Task: estimate the ML-DFT (r2SCAN) result for Ca2VSc6 (P-3m1).
Answer: plasma frequency 1.62 eV

Q: What does ML-DFT (r2SCAN) give for GaFe₄Mn (P-1, triclinic)?
A: The plasma frequency is 4.32 eV.

Task: estimate the ML-DFT (r2SCAN) result for Pd₁₈Sn₉Mg₆Ca₂ (Fddd, orthorhombic).
Answer: plasma frequency 3.82 eV

Task: estimate the ML-DFT (r2SCAN) result for ZnMoHf (Pnma, orthorhombic).
Answer: plasma frequency 3.22 eV

Task: estimate the ML-DFT (r2SCAN) result for Zn₂Au₄MgCa (R-3m, rhombohedral).
Answer: plasma frequency 6.55 eV

Task: estimate the ML-r2SCAN+rVV10 result for Cu₃Ge₂Sb₅ (I-4m2, tetragonal).
Answer: plasma frequency 3.49 eV

Q: What does ML-DFT (r2SCAN) give for La₃Sb₂Pd₂Ge₄ (Immm, orthorhombic)?
A: The plasma frequency is 2.96 eV.

Task: estimate the ML-DFT (r2SCAN) result for PbTa3S6 (P63/mcm).
Answer: plasma frequency 2.33 eV

Task: estimate the ML-DFT (r2SCAN) result for AlFe₃Tb₂ (Cm, monoclinic).
Answer: plasma frequency 1.82 eV

Q: What does ML-DFT (r2SCAN) give for AlFe₄Sc₂Li (P4/mmm, tetragonal)?
A: The plasma energy in r2SCAN is 3.40 eV.

Q: What does ML-r2SCAN+rVV10 give for P5Te8 (C2/m)?
A: The plasma frequency is 2.27 eV.

Q: What does ML-DFT (r2SCAN) give for HfNbGaSi₂Rh (Pnma, orthorhombic)?
A: The plasma frequency is 2.80 eV.